| Crystal | Symmetry | Functional | Direct absorption onset at α = 10 μm⁻¹ [eV] |
|---|---|---|---|
| Al2CaAs2O7 | R32, #155 | ML-r²SCAN shifted to the HSE06 gap | 5.71 |
| Pt2CuNp2Na3S8 | P-1, #2 | ML-r²SCAN shifted to the HSE06 gap | 1.84 |
| PtBiAgO3 | P212121, #19 | ML-r²SCAN shifted to the HSE06 gap + SOC | 2.32 |
| Li2(N2H4)(BH4)2 | P212121 | ML-r²SCAN+rVV10 shifted to the HSE06 gap | 8.10 |